Surrogate-model predictions

SrPd<sub>5</sub>(0001)/cubic La(111) by estimated r2SCAN+rVV10 -> ideal work of separation (W<sub>sep</sub>) 3.93 J m-2
BaO<sub>2</sub>H<sub>2</sub>(001)/CsN<sub>3</sub>(100) by estimated r2SCAN+rVV10 -> ideal work of separation (W<sub>sep</sub>) 0.51 J m-2
ScPt<sub>3</sub>(100)/NaF(100) by estimated r2SCAN+rVV10 (remark: this method failed a lab check: work of separation) -> ideal work of separation (W<sub>sep</sub>) 0.61 J m-2
I41/amd WB(001) on Cmcm ZrSi2(001) by estimated r2SCAN+rVV10 -> ideal work of separation (W<sub>sep</sub>) 3.22 J m-2
P63/mmc Zn(0001) on P63/mmc Zr(10-10) by estimated r2SCAN+rVV10 -> ideal work of separation (W<sub>sep</sub>) 2.87 J m-2
SiTe<sub>2</sub>(0001)/MoN(11-20) by estimated r2SCAN+rVV10 -> ideal work of separation (W<sub>sep</sub>) 1.62 J m-2
I-4 Ni3P(101) on R-3c CaCO3(0001) by estimated r2SCAN+rVV10 (remark: this method failed a lab check: work of separation) -> ideal work of separation (W<sub>sep</sub>) 0.75 J m-2
P4/mmm FeNi(101) on I41/amd Sn(110) by estimated r2SCAN+rVV10 -> ideal work of separation (W<sub>sep</sub>) 2.44 J m-2
V<sub>3</sub>Sb(100)/Bi<sub>12</sub>GeO<sub>20</sub>(100) by estimated r2SCAN+rVV10 (remark: this method failed a lab check: work of separation) -> ideal work of separation (W<sub>sep</sub>) 2.65 J m-2
ZrIr<sub>3</sub>(100)/MgCu<sub>2</sub>(100) by estimated r2SCAN+rVV10 -> ideal work of separation (W<sub>sep</sub>) 3.94 J m-2
Fe(110)/BaWO<sub>4</sub>(101) stack by estimated r2SCAN+rVV10 (remark: this method failed a lab check: a work of adhesion's change between two substrates) -> separation work 0.62 J m-2
V<sub>2</sub>C(010)/TaSe<sub>3</sub>(001) by estimated r2SCAN+rVV10 -> ideal work of separation (W<sub>sep</sub>) 2.19 J m-2
F-43m BeSe(100) on P42/mmc PtS(101) by estimated r2SCAN+rVV10 -> ideal work of separation (W<sub>sep</sub>) 1.08 J m-2
Im-3m Ta(110) on Pnma MoGe2(001) by estimated r2SCAN+rVV10 -> ideal work of separation (W<sub>sep</sub>) 4.29 J m-2
hexagonal C(0001)/PrMg<sub>2</sub>(111) by estimated r2SCAN+rVV10 -> ideal work of separation (W<sub>sep</sub>) 0.83 J m-2
CoSi<sub>2</sub>(110)/Tb(10-10) by estimated r2SCAN+rVV10 -> ideal work of separation (W<sub>sep</sub>) 3.55 J m-2
ScPdSb(100)/LiF(100) by estimated r2SCAN+rVV10 -> ideal work of separation (W<sub>sep</sub>) 0.4 J m-2
P63/mcm Hf5Si3(0001) on P63/mmc InSe(0001) by estimated r2SCAN+rVV10 (remark: this method failed a lab check: work of separation) -> ideal work of separation (W<sub>sep</sub>) 2.29 J m-2
Y<sub>2</sub>C<sub>3</sub>(100)/Nb<sub>3</sub>Au(100) by estimated r2SCAN+rVV10 -> ideal work of separation (W<sub>sep</sub>) 2.63 J m-2
CuZn(110)/PbF<sub>2</sub>(110) stack by estimated r2SCAN+rVV10 (remark: this method failed a lab check: a work of adhesion's change between two substrates) -> separation work 0.46 J m-2
Mo<sub>2</sub>N(100)/CoSn(10-10) by estimated r2SCAN+rVV10 -> ideal work of separation (W<sub>sep</sub>) 2.84 J m-2
ScGe(010)/Sb<sub>2</sub>S<sub>3</sub>(101) by estimated r2SCAN+rVV10 (remark: this method failed a lab check: work of separation) -> ideal work of separation (W<sub>sep</sub>) 1.42 J m-2
R-3c Ni3C(10-14) on I4/mmm Ca4Bi2O(001) by estimated r2SCAN+rVV10 (remark: this method failed a lab check: work of separation) -> ideal work of separation (W<sub>sep</sub>) 1.91 J m-2
VTc(110)/Cu<sub>3</sub>Ge(001) by estimated r2SCAN+rVV10 -> ideal work of separation (W<sub>sep</sub>) 3.58 J m-2